# Predictions of a model fitted to DFT for possibly hypothetical materials (not first-principles results)

With ML-r2SCAN+rVV10, we obtain for ZnMgGaTe3 (Cm) a V/N of 30.8 Å³ per atom.
Calculations on triclinic H₁₈N₂O₂₁Se₆Sr₅V₃ (P1) with ML-r2SCAN+U+rVV10 shifted to the HSE06 gap yield a ν_d of 34.3.
With ML-r²SCAN, we obtain for BeSnP2 (P63mc) an ab-plane effective electron mass of 0.32 m₀.
With ML-r²SCAN, we obtain for orthorhombic ZnRhIn₄ intermetallic (Cmcm) a min. plasma freq. of 4.23 eV.
Calculations on orthorhombic strontium nickel germanide (Sr₂NiGe₃) (Immm) with ML-r²SCAN yield an imaginary dielectric function ε_2 (interband only) at 5 eV of 7.28.
With ML-r²SCAN, we obtain for YHg6Se4S4 (I4mm) an elastic constant C33 of 66 GPa.
With ML-r2SCAN shifted to the HSE06 gap, we obtain for trigonal magnesium beryllium phosphide (Mg₂BeP₂) (P3m1) a n_∞ of 2.92.
Calculations on the interface between MgCu₂ and 4H-SiC(0001) with ML-r2SCAN with HSE06 band edges (remark: this method failed a lab check) yield a hole injection barrier of 1.61 eV.
Calculations on La8Ni9Ag3Sn5 (R3m) with ML-r²SCAN yield a min. plasma freq. of 1.47 eV.
With ML-r2SCAN+rVV10, we obtain for tetragonal barium indium gold selenide (BaInAuSe) (I4/mmm) a cohesive energy with SOC of 3.86 eV atom⁻¹.
With ML-r²SCAN, we obtain for hexagonal CaCu₃Ge₈La₇Ru₇ (P6̄2m) a FM stabilisation energy against the most favourable competing order of 1 meV per magnetic atom.
Calculations on orthorhombic Cl₂₀Fe₂K₄Mo₂Tl₃ (Pbca) with ML-r2SCAN+U+rVV10 yield a hole DOS effective mass of 5.3 m₀.
With ML-r²SCAN, we obtain for GdCr2Al20 (P-3m1) an imaginary dielectric function ε_2 (interband only) at 0.75 eV of 113.
Calculations on orthorhombic zirconium ruthenium germanide (Zr₃Ru₂Ge₃) (Cmcm) with ML-r²SCAN yield an elastic anisotropy (universal index) of 0.277.
Calculations on the P4/mmm NbIr(100)/P6₃/mmc CaIn₂P₂(0001) interface with ML-r2SCAN+rVV10 yield a shortest distance across the interface of 2.65 angstrom.
Calculations on a neutral v_O center in monoclinic tantalum niobium bismuth oxide (TaNb₂Bi₅O₁₅) (C2/c) (under oxygen-rich conditions) with ML-r²SCAN yield an unrelaxed defect formation energy of 4.18 eV.